However they are worded, all statements below give machine-learned estimates of the named method's results, not calculations or measurements. Some random noise has been added.

The short answer is that the surrogate r2SCAN interfacial segregation energy for the Ta2Si/SiGe(001) interface with interstitial Ag (remark: an idealized interface) is about -2.32 eV.
In this work, the relaxed film-substrate work of separation for Co(0001) bonded to ZrSiO4(100) with S at 7.6 atoms per nm² in between (remark: not checked against measurements) at the surrogate r2SCAN level is about 0.04 J m⁻².
The surrogate HSE06 result for the E_bind (isolated defects minus complex) for neutral pair from neutral constituents of an arsenic dopant on a tin site neighboring interstitial sulfur in cassiterite (tin dioxide) is 1.7 eV.
Using surrogate r2SCAN+rVV10, we find that the work of separation (relaxed separated slabs minus the joined interface, per unit area, with the impurity on its preferred side) for a layer of Ag(001) on a substrate of CoSi2(111) with 2/3 ML of Cr sandwiched between them (remark: this method has passed no lab check, and failed one on pairs that react) is 2.6 J m⁻².
Going by surrogate HSE06, the binding energy Eb (positive means attraction) for neutral defects for a substitutional N dopant adjacent to a W interstitial in silicon-I should be 2.3 eV.
When the complex formed by a hydrogen-on-oxygen substitution and a germanium vacancy defect in quartz-type GeO2 is treated with surrogate HSE06, the association energy (energy released on pairing) for neutral defects is about 3.5 eV.
Checked the surrogate r2SCAN segregation energy (negative when the best interface site is more stable than a site inside the semiconductor) for Bi on Ge(001) with the C_Ge substitutional defect at the interface (remark: an idealized interface) and got -0.10 eV.
Entry for the S-Fe pair (S_As–Fe_i) in B3 AlAs: surrogate HSE06 binding energy (positive if they attract) (between neutral defects) = 1.23 eV.
Next is the Hf interstitial at the junction of TaGe2 and Ge(110) (remark: an idealized interface), where surrogate r2SCAN puts the interface segregation energy (lowest-energy interface site minus semiconductor bulk site) at about -3.15 eV.
Note that the surrogate HSE06 binding energy of the complex (neutral defects, energy cost of separating the pair) for a Mn–Mn defect pair (Mnᵢ–Mn(Ge)) in diamond-cubic Ge is 2.51 eV.
For a nearest-neighbor Ga_Ge–Mn_Si pair in zinc-blende SiGe (F4̄3m, no. 216, ordered alloy structure), we find the surrogate HSE06 association energy (neutral pair from neutral constituents, positive means attraction) to be 0.06 eV.
Property: work of separation (relaxed separated slabs minus the joined interface, per unit area, with the impurity on its preferred side); system: CaF2(111) coated with Pt(111), with Cl at a dose of 4.5e14 cm^-2 at the boundary (remark: not checked against measurements); surrogate r2SCAN value: about 0.1 J m⁻².
As for a silicon–gold defect pair (Si$_\text{N}$–Au$_\text{i}$) in aluminum nitride, the pair binding energy for neutral defects (energy released on pairing) with surrogate HSE06 comes out at about 3.0 eV.
Method: surrogate HSE06; property: binding energy (positive if they attract) (between neutral defects); structure: B replacing Zn paired with vanadium at an interstitial site in cubic ZnS; value: 3.05 eV.
The surrogate r2SCAN prediction for the dopant segregation energy (best interface site relative to the semiconductor interior, negative if the interface is preferred) of As on a host lattice site placed at the Pt-on-Si(111) interface (remark: an idealized interface) is -1.1 eV.
